Learned estimates of DFT results for materials that may not exist (not calculations).

## AuInS2 in P21
ML-hybrid DFT (HSE06) results
estimated smallest direct gap including spin–orbit coupling (SOC): 1.98 eV

## tetragonal Ba1 Cr2 F12 Mn2 in P4̄m2, No. 115
ML-DFT (r2SCAN) results
estimated smallest direct gap including spin–orbit coupling (SOC): 2.29 eV